# Neural-network predictions for known or invented materials (not first-principles results)

Q: What does ML-r²SCAN give for Ca2Cu2Cd2S5 (C2/m, no. 12)?
A: The hole polaron mass is 1.4 m_e.